Approximate values from a learned model for known or invented materials (not simulated directly):

ML-r2SCAN+rVV10 gives Sn₃Cr₄Tl₈Pa₂Se₁₈ in I4̄m2, no. 119 a predicted band-gap energy of 0.0 eV.

ML-r2SCAN+rVV10 gives SiO2-La2O3 glass (molar ratio 98:2) (remark: a learned potential made the glass) a Young's modulus of 67 GPa.

ML-r²SCAN gives MnV₄GeN₂ in P6̄m2, no. 187 an intraband plasma frequency of 2.7 eV.

ML-r²SCAN predicts that Zn₆CuPd in R3̄m, no. 166 has a modulus of elasticity in shear of 37 GPa.